TcMgO3 in #148; ML-r2SCAN; incompressibility 181 GPa
I-42d AgInTe2(001) on Fd-3m Si(100), fit 2; ML-r²SCAN+rVV10 with HSE06 band edges; valence band discontinuity ΔEv (positive if higher in AgInTe2) 0.19 eV
CuZn(110)/sodium fluoride (110) (rock salt structure); ML-r²SCAN+rVV10 with HSE06 band edges; n-type Schottky barrier height 3.37 eV
Tl4Al6SiS13 in I-4c2, at 300 K; ML-r2SCAN; κL (isotopically pure) 0.42 W/m-K